Estimates, from a fitted model

# ML-estimated Debye temperature [K]; ML-estimated bulk modulus [GPa]; ML-estimated highest Raman-active frequency [wavenumbers]
Ca2CoAg2(SeO)2: 236 68 473
Ce7Pt3: 152 43.6 155
NaP2Pd2: 271 98 432
Au0.78O0.22Mg2: 271 69 340
NbB2N: 796 289 932
EuIr2: 216 174 183
LaVRuO: 289 128 501
AsInPd: 206 100 194
NdZn13: 359 85 247
Bi2Rh3.5Se0.9S1.1: 195 105 338
YNi4O (P6/mmm): 404 160 423
TaGePt: 253 207 245
CaSi12Os4: 504 184 478
YbNi2In: 244 108 214
PdIr2Ga2: 284 209 261
VCr2O4: 530 167 680
F3KNi0.98Zn0.02: 474 84 463
Hf12Cu2P7: 332 158 377
Nb0.13Zr0.87: 227 90 201
SmGe4Fe: 331 95 272
TaNiP: 403 225 451
Ca2Pd2Sn (C2/c, monoclinic): 236 66 209
DyTm6IO10: 347 130 673
CaCu2As1.84Sb0.16 (I4/mmm, tetragonal): 252 70 226